# Predictions of a model fitted to DFT for known or invented materials (not calculations)

Te7Zn8PdO16 (Pmn21), (130) surface by ML-DFT (r2SCAN) -> surface energy γ 0.5 J m-2
interface of Al₀.₀₆₂₅Ga₀.₉₃₇₅As₀.₃₁₂₅P₀.₆₈₇₅ with Ga₀.₃₇₅Al₀.₆₂₅P, (110) orientation, at the in-plane lattice constant of GaAs by ML-HSE06 + spin-orbit coupling (remark: this method failed a lab check) -> ΔE_v (first layer relative to the second layer) 0.5 eV
Ag(001) coating on CaWO₄(001) (scheelite type) by ML-r²SCAN+rVV10 (remark: this method failed a lab check) -> interfacial cleavage energy 0.5 J m-2
melt-quenched amorphous Si-Y-Ca-O-N (cation ratio Si:Y:Ca = 56:22:22, N/(N+O) = 0.24) by ML-r²SCAN with HSE06's shift (remark: a learned potential made the glass; this method failed a lab check) -> estimated Tauc optical gap 5.0 eV
SrY2O4 (Cmcm), (010) surface, from the bulk band edges by ML-hybrid DFT (HSE06) -> E_vac − E_VBM 5.7 eV
orthorhombic BeZn₂Te₃ (Cmc2₁, no. 36), (100)-oriented surface by ML-RPBE -> E_ad of H using RPBE 1.6 eV
Ga₂Te₅(101) (I4/m) grown on Ga₂O₃(100) (C2/m) by ML-r²SCAN+rVV10 with HSE06 band edges -> ΔE_v (film relative to the substrate) 3.0 eV
orthorhombic TiCrSiO₅ (Pna2₁, no. 33) by ML-r²SCAN+U -> valence-band hole effective mass 10 m_e
triclinic Na₂Mn₃V₄Se₄S₈ (P1, no. 1) by ML-DFT (r2SCAN) -> shear modulus 22 GPa
In0.1875Ga0.8125As0.0625Sb0.9375/In0.125Al0.75Ga0.125As0.625Sb0.375 on In0.1875Ga0.8125P(110) by ML-HSE06 + spin-orbit coupling (remark: this method failed a lab check) -> ΔE_v (first layer relative to the second layer) 0.9 eV
tetragonal Be₂Ga₃BS₈ (P-4, no. 81) by ML-HSE06, on the structure from r²SCAN -> ion-clamped dielectric constant from the HSE06 hybrid functional 5.4
InP(100) (F-43m) covered by In(101) (I4/mmm), lattice match 2 by ML-r²SCAN+rVV10 (remark: this method failed a lab check) -> work of separation (WoS) 1.3 J m-2